Surrogate-model predictions

* wurtzite GaN, nearest-neighbor pair of interstitial F and Re substituting for Ga: ML-estimated HSE06 binding energy (positive if they attract) (Re_Ga(+2) + F_i(-1) → Re_Ga–F_i(+1)) 1.25 eV
* zinc blende SiGe, pair made of Pd incorporated on the Ge sublattice and an interstitial vanadium atom, long-range-ordered alloy: ML-predicted HSE06 hybrid DFT E_bind (Fermi level at the valence band maximum, positive = bound) 0.65 eV
* cubic Sc2O3, nearest-neighbour pair of the Si-on-Sc substitution and a single Mn atom replacing Sc: ML-estimated HSE06 pair binding energy at total charge -1 0.89 eV
* monoclinic Ga2O3, nearest-neighbor pair of substitutional zirconium on the gallium sublattice and a Sc_Ga substitution: ML-estimated HSE06 binding energy (positive if they attract) (Fermi level at the conduction band's bottom) 0.08 eV
* baddeleyite (ZrO2), F on O's site next to Lu on Zr's site: ML-HSE06 association energy for F_O(+1) + Lu_Zr(0) → F_O–Lu_Zr(+1) 0.2 eV
* monoclinic HfO2, 1NN complex of the Si_O substitutional defect with Si on the Hf sublattice: ML-HSE06 neutral-state association energy 2.59 eV
* cubic BN, one Nb atom in place of a host B atom in the first coordination shell of a single Be atom replacing B: ML-HSE06 fixed-charge binding energy (q = -1) 0.27 eV
* 4H-SiC, nitrogen in place of one silicon atom paired with scandium on the silicon site: ML-estimated HSE06 binding energy (Fermi level at the conduction band's bottom) 0.29 eV